# Values estimated by a neural network for real and hypothetical materials (not first-principles results)

According to ML-r²SCAN+rVV10, a-Zr₀.₉Y₀.₁O₀.₈₃₇N₀.₇₄₂ (remark: a learned potential made the glass) has an energy of formation ΔE_f of -2.70 eV atom⁻¹.

According to ML-r²SCAN+rVV10, a-Hf₀.₇₂Al₀.₂₈O₀.₈₇₃N₀.₆₅₈ (remark: a learned potential made the glass) has an energy of formation ΔE_f of -2.70 eV atom⁻¹.

At the ML-r²SCAN+rVV10 level, amorphous 73.4SiO₂-15.2La₂O₃-11.4Al₂O₃ (mol%) (remark: a learned potential made the glass) shows an energy of formation ΔE_f of -3.23 eV atom⁻¹.

At the ML-r²SCAN+rVV10 level, a-Hf₀.₈₉Al₀.₀₆La₀.₀₅O₀.₇₇₈N₀.₇₇₈ (remark: a learned potential made the glass) shows an energy of formation ΔE_f of -2.68 eV atom⁻¹.

At the ML-r²SCAN+rVV10 level, amorphous 62.2TeO₂-11.1B₂O₃-17.8SnO₂-8.9ZnO (mol%) (remark: a learned potential made the glass) shows an energy of formation ΔE_f of -1.47 eV atom⁻¹.

According to ML-r²SCAN+rVV10, amorphous 88.8HfO₂-7Y₂O₃-4.3SrO (mol%) (remark: a learned potential made the glass) has an energy of formation ΔE_f of -3.76 eV atom⁻¹.

At the ML-r²SCAN+rVV10 level, amorphous 50.4Al₂O₃-28.6TeO₂-21.1HfO₂ (mol%) (remark: a learned potential made the glass) shows an energy of formation ΔE_f of -2.86 eV atom⁻¹.

At the ML-r²SCAN+rVV10 level, amorphous 50.4Al₂O₃-36.1MgO-13.5HfO₂ (mol%) (remark: a learned potential made the glass) shows an energy of formation ΔE_f of -3.23 eV atom⁻¹.

According to ML-r²SCAN+rVV10, a-Hf₀.₄₈La₀.₃₄Zr₀.₁₃Y₀.₀₅O₀.₇₉₂N₀.₆₇₅ (remark: a learned potential made the glass) has an energy of formation ΔE_f of -2.75 eV atom⁻¹.

At the ML-r2SCAN level, Co₆₆Zr₁₈Al₁₆ metallic glass (remark: a learned potential made the glass) shows an energy of formation ΔE_f of -0.12 eV atom⁻¹.

At the ML-r²SCAN+rVV10 level, amorphous 51.6SiO₂-25.8Ta₂O₅-22.6MgO (mol%) (remark: a learned potential made the glass) shows an energy of formation ΔE_f of -2.98 eV atom⁻¹.

At the ML-r²SCAN+rVV10 level, amorphous Ga14In4Se82 (remark: a learned potential made the glass) shows an energy of formation ΔE_f of -0.19 eV atom⁻¹.

According to ML-r²SCAN+rVV10, amorphous 37Al₂O₃-34.2BaO-28.8SiO₂ (mol%) (remark: a learned potential made the glass) has an energy of formation ΔE_f of -3.23 eV atom⁻¹.

According to ML-r²SCAN+rVV10, amorphous Si55B34Al11 oxynitride with 20% N (remark: a learned potential made the glass) has an energy of formation ΔE_f of -2.42 eV atom⁻¹.

At the ML-r²SCAN+rVV10 level, a-Si₀.₉₃Ta₀.₀₇O₀.₈₁₄N₀.₈₁₄ (remark: a learned potential made the glass) shows an energy of formation ΔE_f of -1.92 eV atom⁻¹.

At the ML-r²SCAN+rVV10 level, a-Si₀.₆₆Al₀.₃₄O₁.₄₄₇N₀.₂₅₅ (remark: a learned potential made the glass) shows an energy of formation ΔE_f of -2.69 eV atom⁻¹.

According to ML-r²SCAN+rVV10, amorphous 60.1GeO₂-28In₂O₃-11.9Ga₂O₃ (mol%) (remark: a learned potential made the glass) has an energy of formation ΔE_f of -1.80 eV atom⁻¹.

At the ML-r²SCAN+rVV10 level, amorphous 43.4HfO₂-20.5Al₂O₃-36.1TiO₂ (mol%) (remark: a learned potential made the glass) shows an energy of formation ΔE_f of -3.44 eV atom⁻¹.

At the ML-r²SCAN+rVV10 level, a-Sb₁₆Bi₈As₁₄Te₆₂ (remark: a learned potential made the glass) shows an energy of formation ΔE_f of 0.03 eV atom⁻¹.

According to ML-r²SCAN+rVV10, amorphous 71.9ZrO₂-12.4Ga₂O₃-15.7SiO₂ (mol%) (remark: a learned potential made the glass) has an energy of formation ΔE_f of -3.24 eV atom⁻¹.

According to ML-r²SCAN+rVV10, amorphous 53.8SiO₂-29.2BaO-14B₂O₃-2.9Al₂O₃ (mol%) (remark: a learned potential made the glass) has an energy of formation ΔE_f of -3.01 eV atom⁻¹.

According to ML-r²SCAN+rVV10, amorphous 25.8Nb₂O₅-37.7TiO₂-36.5BaO (mol%) (remark: a learned potential made the glass) has an energy of formation ΔE_f of -3.18 eV atom⁻¹.

At the ML-r²SCAN+rVV10 level, amorphous Co69Si19Sr12 oxynitride with 5% N (remark: a learned potential made the glass) shows an energy of formation ΔE_f of -2.15 eV atom⁻¹.

At the ML-r²SCAN+rVV10 level, a-Ge₄₉As₂₄Te₂₇ (remark: a learned potential made the glass) shows an energy of formation ΔE_f of 0.10 eV atom⁻¹.

At the ML-r2SCAN level, Ga₇₅W₂₅ metallic glass (remark: a learned potential made the glass) shows an energy of formation ΔE_f of 0.21 eV atom⁻¹.

At the ML-r²SCAN+rVV10 level, amorphous 57.5Ta₂O₅-42.5ZnO (mol%) (remark: a learned potential made the glass) shows an energy of formation ΔE_f of -2.78 eV atom⁻¹.

At the ML-r²SCAN+rVV10 level, amorphous 60.5SiO₂-17.8B₂O₃-13.8Al₂O₃-7.9ZrO₂ (mol%) (remark: a learned potential made the glass) shows an energy of formation ΔE_f of -2.92 eV atom⁻¹.

At the ML-r²SCAN+rVV10 level, amorphous S64Zn30Ti6 oxide (remark: a learned potential made the glass) shows an energy of formation ΔE_f of -1.90 eV atom⁻¹.

According to ML-r²SCAN+rVV10, a-Ge₂₈Sn₇Te₆₅ (remark: a learned potential made the glass) has an energy of formation ΔE_f of 0.03 eV atom⁻¹.

At the ML-r²SCAN+rVV10 level, a-Sn₁₆Te₇₈Ag₆ (remark: a learned potential made the glass) shows an energy of formation ΔE_f of 0.03 eV atom⁻¹.

At the ML-r²SCAN+rVV10 level, amorphous 39.5Ta₂O₅-45TiO₂-15.5Nb₂O₅ (mol%) (remark: a learned potential made the glass) shows an energy of formation ΔE_f of -3.06 eV atom⁻¹.

At the ML-r2SCAN level, Co₈₂B₁₃P₅ metallic glass (remark: a learned potential made the glass) shows an energy of formation ΔE_f of 0.02 eV atom⁻¹.